Estimated by a model fitted to DFT

cubic ZrO2(110)/KrF2(112)
functional: ML-r2SCAN+rVV10
work of separation: 0.84 J m⁻²

Cd(0001)/AlN(10−10) (wurtzite structure) interface
functional: ML-r2SCAN+rVV10
remark: this method failed its lab check
work of separation: 1.2 J m⁻²

Ta(110) on Co-ended CoSi(111) (FeSi structure)
functional: ML-r2SCAN+rVV10
remark: this method has passed no lab check, and failed one on pairs that react
work of separation: 4.51 J m⁻²

PdTe(10-10)/NdCd(100)
functional: ML-r2SCAN+rVV10
work of separation: 2.64 J m⁻²

PtCoO2(01-12)/NbSe2(0001)
functional: ML-r2SCAN+rVV10
work of separation: 0.97 J m⁻²

HgIn(11-20)/cubic CdSe(110)
functional: ML-r2SCAN+rVV10
remark: this method failed a lab check: work of separation
work of separation: 0.57 J m⁻²

DyH2(111)/Li(111)
functional: ML-r2SCAN+rVV10
work of separation: 1.02 J m⁻²

Pnma SrHfO3(010) on Pnma CaSnO3(010)
functional: ML-r2SCAN+rVV10
work of separation: 3.12 J m⁻²

Nb3Pt(100)/LaS(100)
functional: ML-r2SCAN+rVV10
work of separation: 2.18 J m⁻²

MoSi2(110)/InS(100)
functional: ML-r2SCAN+rVV10
remark: this method failed a lab check: work of separation
work of separation: 1.16 J m⁻²

Au(110)/SrZrN2(10-14)
functional: ML-r2SCAN+rVV10
remark: this method failed a lab check: work of separation
work of separation: 1.47 J m⁻²

Pnma GdScO3(100) on P4mm BaTiO3(110)
functional: ML-r2SCAN+rVV10
work of separation: 2.7 J m⁻²

RbLaS2(10-14)/CuSbS2(001)
functional: ML-r2SCAN+rVV10
work of separation: 0.52 J m⁻²

NdMg2(100)/AlSb(110)
functional: ML-r2SCAN+rVV10
remark: this method failed a lab check: work of separation
work of separation: 1.61 J m⁻²

P6/mmm YSi2(11-20) on Pa-3 PtP2(100)
functional: ML-r2SCAN+rVV10
remark: this method failed a lab check: work of separation
work of separation: 1.64 J m⁻²

Th(111)/RbErS2(10-11)
functional: ML-r2SCAN+rVV10
remark: this method failed a lab check: work of separation
work of separation: 1.04 J m⁻²

Pnma IrGe(001) on I-4 Cu2ZnSnS4(100)
functional: ML-r2SCAN+rVV10
remark: this method failed a lab check: work of separation
work of separation: 1.5 J m⁻²

Al(100)/TmTl(110)
functional: ML-r2SCAN+rVV10
work of separation: 1.87 J m⁻²

CoSn2(110)/PdCoO2(01-12)
functional: ML-r2SCAN+rVV10
work of separation: 1.76 J m⁻²

MnPt(001)/Ir(100)
functional: ML-r2SCAN+rVV10
work of separation: 5.52 J m⁻²

Co2MnSn(100)/ThN(100)
functional: ML-r2SCAN+rVV10
work of separation: 3.37 J m⁻²

Nb3Te4(10-10)/Co2Si(100)
functional: ML-r2SCAN+rVV10
work of separation: 2.79 J m⁻²

Ti3Al(0001)/InF3(01-12)
functional: ML-r2SCAN+rVV10
remark: this method failed a lab check: work of separation
work of separation: 2.82 J m⁻²

I4/mcm W5Si3(110) on I-42d CuGaTe2(110)
functional: ML-r2SCAN+rVV10
remark: this method failed a lab check: work of separation
work of separation: 2.16 J m⁻²